Estimates, from a fitted model

# ML-estimated formation enthalpy [eV per atom]; ML-estimated shear modulus G [GPa]
KOs3Cl13 -0.81 6.6
Li3Mg4Sb2H6N9 -0.48 27
La3Si2 -0.74 30
MnCo6O8 -1.43 67
Al3S -0.44 37
EuAgAs4O12 -1.67 32
EuNO3 -1.77 26
Sc2FeCu2P3O14 -2.53 53